Estimated by a model fitted to DFT

baddeleyite-type HfO2, F on O's site next to interstitial Li by ML-estimated HSE06 (remark: shallow levels aren't counted) => transition level above valence band (0/-2) 5.61 eV